Surrogate-model predictions

[ML-r2SCAN+rVV10] AgAlTe2 (110)/PtO2 (010) stack: work of separation = 1.58 J/m2
[ML-r2SCAN+rVV10] BaO (100)/ZrSe3 (001) stack: work of separation = 0.44 J/m2
[ML-r2SCAN+rVV10] V3Si (100)/Ag2SiS3 (001) stack (remark: this method failed a lab check: work of separation): work of separation = 2.37 J/m2
[ML-r2SCAN+rVV10] V3B2 (201)/ZrRh3 (100) stack: work of separation = 5.39 J/m2
[ML-r2SCAN+rVV10] P-6m2 MoC(10-10) on Pm-3m LaPd3(110): work of separation = 3.62 J/m2
[ML-r2SCAN+rVV10] V3Si (110)/Fe (110) stack: work of separation = 4.8 J/m2
[ML-r2SCAN+rVV10] Hf5Te4 (110)/Mo3B2 (100) stack: work of separation = 2.47 J/m2
[ML-r2SCAN+rVV10] Cmcm CaAg(010) on P4/mcc NbTe4(111): work of separation = 1.64 J/m2
[ML-r2SCAN+rVV10] Au(111) on MgF2(101) (rutile structure) (remark: this method failed a lab check: a work of adhesion's change between two substrates): work of separation = 0.46 J/m2
[ML-r2SCAN+rVV10] Nb21S8 (100)/PbTe (100) stack (remark: this method failed a lab check: work of separation): work of separation = 1.79 J/m2
[ML-r2SCAN+rVV10] Ru4Si3 (001)/TiTe2 (0001) stack: work of separation = 1.11 J/m2
[ML-r2SCAN+rVV10] Sb (0001)/lithium metasilicate-type Li2SiO3 (100) interface (remark: this method failed a lab check: a work of adhesion's change between two substrates): work of separation = 0.22 J/m2
[ML-r2SCAN+rVV10] ThGe (100)/Si (100) stack (remark: this method failed a lab check: work of separation): work of separation = 1.78 J/m2
[ML-r2SCAN+rVV10] Sr3SnO (100)/Ru (10-11) stack: work of separation = 2.42 J/m2
[ML-r2SCAN+rVV10] Au (100)/CoB (110) stack: work of separation = 2.94 J/m2
[ML-r2SCAN+rVV10] Pm-3m Cu3Au(110) on Pnma NdRhO3(100) (remark: this method failed a lab check: work of separation): work of separation = 2.36 J/m2